Values estimated by a neural network for materials that may not exist (not simulated directly):

When a Ba-on-F antisite defect in Ba1 F11 Mn4 (P2₁) is calculated with ML-HSE06 (remark: further charges may be stable), the charge-state transition level (0/-) referenced to the VBM is 2.7 eV.
We ran ML-HSE06 on Mg on Y's site in Y2Si2O7 (C2/m) (remark: further charges may be stable) and found that its charge-state transition level (0/-) referenced to the VBM is 0.9 eV.
We ran ML-DD-RSH-CAM on a native N interstitial in Mg3 N4 U1 (I4/mmm) (remark: further charges may be stable) and found that its charge-state transition level (0/-) referenced to the VBM is 2.0 eV.
When a native O interstitial in As6 O25 Sb4 (P6₁) is calculated with ML-r²SCAN+rVV10 with HSE06 band edges (remark: further charges may be stable), the charge-state transition level (0/-) referenced to the VBM is 2.7 eV.